Estimates for ideal, clean interfaces

Q: What does surrogate r2SCAN+rVV10 give for CoB(001)/BeF2(10-10) (remark: this method failed a lab check: work of separation)?
A: The work of separation is 0.9 J/m².

Q: What does surrogate r2SCAN+rVV10 give for ZrRu(100)/Ta(100)?
A: The work of separation is 6.69 J/m².

Task: estimate the surrogate r2SCAN+rVV10 result for P4/mmm FeNi(001) on Fd-3m LaMg2(100).
Answer: work of separation 2.6 J/m²

Task: estimate the surrogate r2SCAN+rVV10 result for Sm(0001)/Ir4Si5(10-1).
Answer: work of separation 3.63 J/m²

Q: What does surrogate r2SCAN+rVV10 give for FePt(100)/Zr3Ge(100)?
A: The work of separation is 4.51 J/m².

Q: What does surrogate r2SCAN+rVV10 give for WP2(021)/NbP(101)?
A: The work of separation is 2.33 J/m².

Q: What does surrogate r2SCAN+rVV10 give for LiGa(100)/YB4(001)?
A: The work of separation is 2.64 J/m².

Q: What does surrogate r2SCAN+rVV10 give for cubic ZrO2(110)/rhombohedral Al2O3(01-12)?
A: The work of separation is 1.86 J/m².

Task: estimate the surrogate r2SCAN+rVV10 result for VP(10-10)/NiMnSb(100).
Answer: work of separation 2.68 J/m²

Q: What does surrogate r2SCAN+rVV10 give for YbIn(110)/TiSi2(001) (Cmcm)?
A: The work of separation is 1.94 J/m².

Task: estimate the surrogate r2SCAN+rVV10 result for Pm-3m ErMg(111) on Im-3m Li(110).
Answer: work of separation 1.54 J/m²

Q: What does surrogate r2SCAN+rVV10 give for MnPt(001)/NaBr(100) (remark: this method failed a lab check: work of separation)?
A: The work of separation is 0.64 J/m².

Q: What does surrogate r2SCAN+rVV10 give for Pt2Si3(0001)/MnSb(10-10)?
A: The work of separation is 1.81 J/m².

Task: estimate the surrogate r2SCAN+rVV10 result for PdSi(101)/CdO(100) (remark: this method failed a lab check: work of separation).
Answer: work of separation 1.44 J/m²

Q: What does surrogate r2SCAN+rVV10 give for CuGaS2(110)/SrMg2As2(0001)?
A: The work of separation is 0.86 J/m².

Q: What does surrogate r2SCAN+rVV10 give for Bi4Se3(0001)/AcH2(111)?
A: The work of separation is 1.88 J/m².

Task: estimate the surrogate r2SCAN+rVV10 result for TbMg(111)/bcc W(110).
Answer: work of separation 3.19 J/m²

Q: What does surrogate r2SCAN+rVV10 give for Cmcm Hf3AlN(021) on P63mc GaN(10-10) (remark: this method failed a lab check: work of separation)?
A: The work of separation is 3.22 J/m².

Q: What does surrogate r2SCAN+rVV10 give for Mg3Nb6O11(01-12)/Cu2CdSiTe4(001)?
A: The work of separation is 1.11 J/m².

Q: What does surrogate r2SCAN+rVV10 give for Ba2ZrO4(110)/YTaO4(001)?
A: The work of separation is 1.64 J/m².

Task: estimate the surrogate r2SCAN+rVV10 result for P4/mmm MnAl(201) on P-3m1 Sm2O2S(0001) (remark: this method failed a lab check: work of separation).
Answer: work of separation 1.52 J/m²

Q: What does surrogate r2SCAN+rVV10 give for Pt3Sn(111)/diamond-type C(001) (remark: this method failed its lab check)?
A: The work of separation is 3.09 J/m².

Q: What does surrogate r2SCAN+rVV10 give for Mg(10-10)/Cr3C2(001)?
A: The work of separation is 2.76 J/m².

Q: What does surrogate r2SCAN+rVV10 give for YH2(111)/Ca2SnO4(010) (remark: this method failed a lab check: work of separation)?
A: The work of separation is 2.33 J/m².